The numbers that follow are not calculations or measurements: all are machine-learned estimates of what the specified method would give. Some random noise has been added.

Note that the ML-estimated r2SCAN meta-GGA minimum segregation energy (interface minus semiconductor interior, at the most favourable site) for the Na_i defect at the plane of contact between Cu₃Se₂ (relaxed from COD 9009856) and Si(100) (remark: an idealized interface) is -2.5 eV.
With exchange and correlation described by ML-estimated r2SCAN meta-GGA, the energy of segregation (dopant at the optimal interface site minus dopant in the semiconductor) for indium on the Si sublattice in the interfacial region of AgZn/Si(111) (remark: an idealized interface) is -1.4 eV.
The relaxed work of separation (impurity left on the energetically preferred surface) that ML-estimated r2SCAN+rVV10 assigns to the Rh(111)/PtSi(011) junction incorporating hydrogen at a coverage of 0.79 ML (remark: this method has passed no lab check, and failed one on pairs that react) is 2.2 J/m2.
The ML-estimated HSE06 hybrid DFT number for the binding energy of the complex for neutral pair from neutral constituents (positive if bound) of Ba_{Si}-Ti_{Si} in Si (silicon) is 2.5 eV.
Method: ML-estimated r2SCAN meta-GGA; property: segregation energy per atom (most stable interface position minus a position inside the semiconductor); structure: germanium on the Si sublattice at an interface site in the amorphous Zn₀.₇Zr₀.₃O₁.₃/Si(100) stack (remark: an idealized interface; a learned potential made the glass); value: about -0.3 eV.
System: one palladium atom in an interstitial position at the Si(110) face beneath a layer of VN (rock salt) (remark: an idealized interface); functional: ML-estimated r2SCAN meta-GGA; dopant segregation energy (best interface site relative to the semiconductor interior, negative if the interface is preferred): -0.4 eV.
We report the ML-estimated HSE06 hybrid DFT pair stabilization energy (energy saved by combining two neutral defects into a neutral complex) for a defect pair in 1L MoS₂ with a single titanium adatom next to a single bromine atom replacing S as about 3.2 eV.
Turning to an interstitial sulfur atom where V₃Sn (relaxed from COD 1540204) meets Si(110) (remark: an idealized interface), the ML-estimated r2SCAN meta-GGA segregation energy (best interface site versus semiconductor bulk, negative values favour pile-up) amounts to -2.4 eV.
In ML-estimated r2SCAN meta-GGA, the work of separation (relaxed, with the impurity staying on whichever surface gives the lower energy) associated with the Ag(001)/W₂C(111) stack with 3/4 ML of nitrogen between the layers (remark: not checked against measurements) is 0.86 J/m2.
ML-estimated HSE06 hybrid DFT predicts the binding energy (positive if they attract) (between neutral defects) for the Ruᵢ–Zrᵢ complex in cubic Y₂O₃ to be 2.4 eV.
The ML-estimated r2SCAN meta-GGA prediction for the dopant segregation energy (positive if the dopant prefers the semiconductor interior to every interface site) of the Na_i defect in the interfacial region of ScGa₂/SiGe(100) (remark: an idealized interface) is -1.15 eV.
For the pair binding energy for neutral pair from neutral constituents (positive = bound) for Sb on Cd's site next to interstitial Mn in zinc-blende CdTe (F-43m), the ML-estimated HSE06 hybrid DFT value is about 1.8 eV.
Applied to a single sulfur atom replacing Si at an interface site in the ScAs/Si(100) stack (remark: an idealized interface), ML-estimated r2SCAN meta-GGA gives the segregation energy (final minus initial energy as the dopant leaves the semiconductor interior for the best interface site) as -2.0 eV.
Evaluating the relaxed separation work for the Ag(111)/Ta₃N₅(110) stack with 0.62 ML of nitrogen between the layers (remark: not checked against measurements) with ML-estimated r2SCAN meta-GGA gives 0.0 J/m2.
The value we adopt for the ML-estimated HSE06 hybrid DFT total neutral-cluster binding energy of a vacancy decorated with one Sb and two Sn on adjacent substitutional sites in diamond-cubic Ge (Fd-3m) is about 2.77 eV.
